formula  space group  functional  result
MoCrRh6  P4/mmm  ML-r²SCAN  absorptive part of the interband relative permittivity at 0.5 eV 104
Ir2NiGa  Fmmm  ML-r²SCAN  spectral width of the hyperbolic regime 0.000 eV